Formula & Symmetry & Functional & Result \\
\hline
orthorhombic Ca$_4$NF$_5$ & Cmc2$_1$ & ML-DFT (r2SCAN) & electronic dielectric constant 2.77 \\
monoclinic InSb$_3$O$_6$ & Cc & ML-r²SCANh & electronic dielectric constant 4.50 \\
orthorhombic Zn$_2$SiCN$_4$ & Pmn2$_1$ & ML-DFT (r2SCAN) & r2SCAN high-frequency relative permittivity 4.52 \\
tetragonal magnesium vanadium oxide (Mg$_2$V$_3$O$_8$) & P4$_2$mc & ML-r²SCAN and HSE06 & electronic dielectric constant 4.39 \\
monoclinic ZnWO$_4$ & - & ML-r²SCAN+U & electronic dielectric constant 4.87 \\
triclinic ordered Sr$_{1.5}$Ca$_{0.5}$NiWS$_6$ & P1 & ML-r²SCAN+U and HSE06 & electronic dielectric constant 5.82 \\
tetragonal lead hafnium oxide (Pb$_2$HfO$_6$) & P4$_2$/mnm & ML-hybrid DFT (HSE06) & electronic dielectric constant 4.91 \\
triclinic BaAg$_2$SiSe$_3$S & P1 & ML-hybrid DFT (HSE06) & electronic dielectric constant 5.99 \\
Sr3Al2Mo3O6N6 & Ia-3 & ML-DFT (r2SCAN) & electronic dielectric constant 4.70 \\
orthorhombic CuSiON & Pca2$_1$ & ML-hybrid DFT (HSE06) & electronic dielectric constant 3.97 \\
trigonal yttrium magnesium iron oxide (YMgFeO$_6$) & P$\bar{3}$1c & ML-hybrid DFT (HSE06) & electronic dielectric constant 5.83 \\
MgGa4GeP6 & C222 & ML-DFT (r2SCAN) & electronic dielectric constant 9.3 \\
monoclinic Hf$_6$O$_{11}$(OH)$_2$ & C2/m & ML-hybrid DFT (HSE06) & electronic dielectric constant 3.78 \\
Tl2ZrSe3 & Cmc21 & ML-hybrid DFT (HSE06) & electronic dielectric constant 7.91 \\
monoclinic Tl$_2$CeP$_2$S$_7$ & P2$_1$/c & ML-r²SCAN and r²SCAN+rVV10 & electronic dielectric constant 5.45 \\
orthorhombic PbB$_2$S$_4$ & Cccm & ML-r²SCAN and r²SCAN+rVV10 & electronic dielectric constant 6.99 \\
rhombohedral silver molybdenum rhodium oxide (Ag$_3$Mo$_3$RhO$_{13}$) & R$\bar{3}$c & ML-r²SCANh & electronic dielectric constant 5.84 \\
BiCuW2O8 & P-1 & ML-DFT (r2SCAN) & electronic dielectric constant 6.03 \\
Li3TiV3F20 & P21 & ML-r²SCAN+U and HSE06 & electronic dielectric constant 2.32 \\
Mg3Cd2Se5 & I-4m2 & ML-DFT (r2SCAN) & r2SCAN high-frequency relative permittivity 4.98 \\
hexagonal dysprosium yttrium oxide (DyYO$_3$) & P6$_3$cm & ML-DFT (r2SCAN) & electronic dielectric constant 3.80 \\
tetragonal cesium copper aluminum arsenide (CsCuAl$_2$As$_4$) & I$\bar{4}$2m & ML-DFT (r2SCAN) & r2SCAN high-frequency relative permittivity 10.1 \\
orthorhombic CsDyZnSe₃ & No. 63 & ML-hybrid DFT (HSE06) & electronic dielectric constant 4.92 \\
monoclinic K$_2$GeSe$_4$ & C2/m & ML-r²SCAN and r²SCAN+rVV10 & electronic dielectric constant 4.73 \\